Within ML-r2SCAN+rVV10, Ba$_{2}$TeS (P4/mmm) is found to have an electron effective mass of 0.41 m0.
tarapacaite (K$_{2}$CrO$_{4}$) was studied in ML-r²SCAN, where its electron effective mass equals 8.0 m0.